Estimated by a model fitted to DFT

Formula  Functional  Remark  Work of separation [J m⁻²]
Sc2C(0001)/NbRu(110)  estimated r2SCAN+rVV10  -  3.46
ZnSe(110)/CaIn2P2(10-10)  estimated r2SCAN+rVV10  -  0.66
P63/mmc WB2(10-12) on Pm-3m ScAl3(111)  estimated r2SCAN+rVV10  -  3.24
TaO2(100)/SrCO3(100)  estimated r2SCAN+rVV10  this method failed a lab check: work of separation  1.37